Machine-learning estimates for possibly hypothetical materials:

ML-r2SCAN run on a-Co₆₂P₂₅Si₂Y₁₁ (remark: a learned potential made the glass; the modulus is about 15% above a fully relaxed glass's) finished: E = 147 GPa
ML-r2SCAN+rVV10 run on non-crystalline Si₀.₅₅La₀.₃₉Al₀.₀₆O₁.₇₇₅ (remark: a learned potential made the glass) finished: E = 75 GPa
ML-r2SCAN+rVV10 run on amorphous Cu49Zr46La5 oxide (remark: a learned potential made the glass) finished: E = 109 GPa
ML-r2SCAN+rVV10 run on non-crystalline N₄₃Sc₂₈W₂₉ (ρ = 2.122 g/cm³) (remark: a learned potential made the glass) finished: E = 185 GPa
ML-r2SCAN run on non-crystalline B₂₆Fe₅₉P₁₅ (remark: a learned potential made the glass; the modulus is about 15% above a fully relaxed glass's) finished: E = 186 GPa
ML-r2SCAN run on non-crystalline Hf₁₈N₂₈Ta₅₄ (remark: a learned potential made the glass; the modulus is about 15% above a fully relaxed glass's) finished: E = 199 GPa
ML-r2SCAN+rVV10 run on amorphous Zr44Hf34Sr12Mg10 oxynitride with 16% N (remark: a learned potential made the glass) finished: E = 128 GPa
ML-r2SCAN+rVV10 run on non-crystalline Hf₀.₈₂Ti₀.₀₉B₀.₀₉OxNy (N/(N+O) = 0.5) (remark: a learned potential made the glass) finished: E = 160 GPa
ML-r2SCAN+rVV10 run on amorphous Ca12Te65Se23 (remark: a learned potential made the glass) finished: E = 21.0 GPa
ML-r2SCAN+rVV10 run on non-crystalline Zr₀.₅La₀.₄₄B₀.₀₆OxNy (N/(N+O) = 0.35) (remark: a learned potential made the glass) finished: E = 99 GPa
ML-r2SCAN+rVV10 run on amorphous Si50Hf32La18 oxide (remark: a learned potential made the glass) finished: E = 85 GPa
ML-r2SCAN+rVV10 run on non-crystalline Ga₀.₅₆Sc₀.₂₄Si₀.₁₆Ba₀.₀₄OxNy (N/(N+O) = 0.59) (remark: a learned potential made the glass) finished: E = 134 GPa
ML-r2SCAN+rVV10 run on non-crystalline Si₀.₅₅Sc₀.₄₅O₁.₇₇₅ (remark: a learned potential made the glass) finished: E = 87 GPa
ML-r2SCAN+rVV10 run on non-crystalline Al₂₂S₁₈Te₆₀ (remark: a learned potential made the glass) finished: E = 23.1 GPa
ML-r2SCAN+rVV10 run on amorphous Pd49Si43P8 oxide (remark: a learned potential made the glass) finished: E = 59 GPa
ML-r2SCAN+rVV10 run on amorphous B78Al14La8 oxide (remark: a learned potential made the glass) finished: E = 47.9 GPa
ML-r2SCAN+rVV10 run on amorphous Zn71Al23Sn6 oxide (remark: a learned potential made the glass) finished: E = 102 GPa
ML-r2SCAN+rVV10 run on amorphous As36Ge7Sb7Te50 (remark: a learned potential made the glass) finished: E = 20.8 GPa
ML-r2SCAN run on a-B₂₃Co₂₈Fe₄₁Mo₈ (remark: a learned potential made the glass; the modulus is about 15% above a fully relaxed glass's) finished: E = 186 GPa
ML-r2SCAN+rVV10 run on non-crystalline Ta₀.₇₂Hf₀.₁₅Si₀.₁₃O₂.₃₆ (remark: a learned potential made the glass) finished: E = 92 GPa
ML-r2SCAN+rVV10 run on non-crystalline Te₀.₄Al₀.₃₈P₀.₂₂O₁.₉₂ (remark: a learned potential made the glass) finished: E = 60 GPa
ML-r2SCAN run on non-crystalline N₂₈Ni₃₅Sc₃₇ (remark: a learned potential made the glass; the modulus is about 15% above a fully relaxed glass's) finished: E = 127 GPa
ML-r2SCAN+rVV10 run on non-crystalline Si₀.₃₉Al₀.₃₄B₀.₁₈Hf₀.₀₉OxNy (N/(N+O) = 0.22) (remark: a learned potential made the glass) finished: E = 115 GPa
ML-r2SCAN+rVV10 run on non-crystalline Al₀.₇La₀.₃OxNy (N/(N+O) = 0.47) (remark: a learned potential made the glass) finished: E = 128 GPa
ML-r2SCAN+rVV10 run on amorphous Si47P32Zr21 oxide (remark: a learned potential made the glass) finished: E = 64 GPa
ML-r2SCAN+rVV10 run on non-crystalline As₁₅Sb₁₄Se₇₁ (remark: a learned potential made the glass) finished: E = 15.7 GPa
ML-r2SCAN+rVV10 run on non-crystalline Si₀.₅₈Ca₀.₃₆In₀.₀₆OxNy (N/(N+O) = 0.26) (remark: a learned potential made the glass) finished: E = 95 GPa
ML-r2SCAN+rVV10 run on amorphous Ti–Zr–Hf–Ta–O (11.6 at.% Ti, 7.1 at.% Zr, 6.8 at.% Hf, 6.8 at.% Ta and 67.8 at.% O) (remark: a learned potential made the glass) finished: E = 123 GPa
ML-r2SCAN+rVV10 run on non-crystalline Si₀.₅₅Ca₀.₃Hf₀.₁₅O₁.₇ (remark: a learned potential made the glass) finished: E = 77 GPa
ML-r2SCAN+rVV10 run on non-crystalline In₀.₄₈Si₀.₂₉Sn₀.₁₄Mg₀.₀₉O₁.₆₇ (remark: a learned potential made the glass) finished: E = 99 GPa
ML-r2SCAN+rVV10 run on non-crystalline Si₀.₅₈B₀.₂₂Mg₀.₂OxNy (N/(N+O) = 0.23) (remark: a learned potential made the glass) finished: E = 94 GPa
ML-r2SCAN+rVV10 run on non-crystalline Hf₀.₅₅Zn₀.₂₃Pb₀.₂₂O₁.₅₅ (remark: a learned potential made the glass) finished: E = 90 GPa